## interface between Co(0001) and Al-terminated 312 MAX-structured Ti$_{3}$AlC$_{2}$(0001)
ML-r²SCAN+rVV10 results
remark: this method failed a lab check
reversible work per unit area to separate the interface into two free surfaces: 3.9 J/m^2

## interface between Cd(0001) and Fe2P-structured Pd$_{2}$Si(0001)
ML-r²SCAN+rVV10 results
remark: this method failed a lab check
reversible work per unit area to separate the interface into two free surfaces: 1.9 J/m^2